Estimated by a model fitted to DFT

- P213 FeSi(110) on Fddd BaAu2P4(001): ML-estimated r2SCAN+rVV10 work of interfacial separation 2.36 J/m²
- tetragonal Nb₅Se₄(100)/tetragonal Ti₅Si₄(001): ML-estimated r2SCAN+rVV10 work of interfacial separation 1.34 J/m²
- P63mc CuI(10-10) on Fm-3m Cs2ZrCl6(111): ML-estimated r2SCAN+rVV10 work of interfacial separation 0.17 J/m²
- TiSi₂(001) [Fddd]/orthorhombic BaGeO₃(001): ML-estimated r2SCAN+rVV10 (remark: this method failed a lab check: work of separation) work of interfacial separation 0.96 J/m²
- cubic Ge(100)/cubic PbS(100): ML-estimated r2SCAN+rVV10 work of interfacial separation 0.9 J/m²
- trigonal SnS₂(0001)/trigonal Te(101̄0): ML-estimated r2SCAN+rVV10 work of interfacial separation 0.23 J/m²
- P4/mmm TiAlN2(110) [rock salt (100)] on Pm-3m LaCd(110): ML-estimated r2SCAN+rVV10 work of interfacial separation 1.41 J/m²
- P2/c YTaO4(001) on Pnma NaMgF3(010): ML-estimated r2SCAN+rVV10 work of interfacial separation 1.67 J/m²
- hexagonal Ti₂AlN(0001)/orthorhombic Ir₃Si₄(100): ML-estimated r2SCAN+rVV10 work of interfacial separation 4.62 J/m²
- cubic Li₂Se(110)/rhombohedral Al₂O₃(0001): ML-estimated r2SCAN+rVV10 work of interfacial separation 1.47 J/m²
- Ni(111) coating on TaB(111) (CrB type): ML-estimated r2SCAN+rVV10 (remark: this method has passed no lab check, and failed one on pairs that react) work of separation (WoS) 4.72 J/m²
- cubic Ni₃Si(110)/trigonal SiO₂(011̄1): ML-estimated r2SCAN+rVV10 (remark: this method failed a lab check: work of separation) work of interfacial separation 2.19 J/m²
- cubic LaZn(100)/orthorhombic Ca₂Sn(001): ML-estimated r2SCAN+rVV10 (remark: this method failed a lab check: work of separation) work of interfacial separation 1.43 J/m²
- tetragonal CoF₂(100)/trigonal Si₃N₄(101̄0): ML-estimated r2SCAN+rVV10 work of interfacial separation 1.86 J/m²
- hexagonal NbGe₂(101̄0)/cubic Rh₂P(110): ML-estimated r2SCAN+rVV10 work of interfacial separation 3.01 J/m²
- Fe(110) coating on VN(001) (rock salt type): ML-estimated r2SCAN+rVV10 (remark: this method has passed no lab check, and failed one on pairs that react) work of separation (WoS) 3.23 J/m²
- monoclinic Ta₆S(001)/orthorhombic ZrGe(010): ML-estimated r2SCAN+rVV10 work of interfacial separation 4.08 J/m²
- hexagonal Zr₃Al₃C₅(0001)/cubic Ti₃AlN(110): ML-estimated r2SCAN+rVV10 work of interfacial separation 3.32 J/m²
- cubic ZrRu(110)/cubic MgSe₂(110): ML-estimated r2SCAN+rVV10 (remark: this method failed a lab check: work of separation) work of interfacial separation 2.75 J/m²
- cubic Nb(100)/trigonal ZrSe₂(0001): ML-estimated r2SCAN+rVV10 (remark: this method failed a lab check: work of separation) work of interfacial separation 2.21 J/m²
- cubic La(111)/rhombohedral SrSn₂As₂(0001): ML-estimated r2SCAN+rVV10 work of interfacial separation 1.34 J/m²
- cubic Cu(110)/hexagonal Zn(101̄0): ML-estimated r2SCAN+rVV10 work of interfacial separation 2.86 J/m²
- orthorhombic SrSn(010)/hexagonal InN(112̄0): ML-estimated r2SCAN+rVV10 (remark: this method failed a lab check: work of separation) work of interfacial separation 1.12 J/m²
- Pm-3m MgAu(110) on P-1 Ca2V2O7(001): ML-estimated r2SCAN+rVV10 (remark: this method failed a lab check: work of separation) work of interfacial separation 1.24 J/m²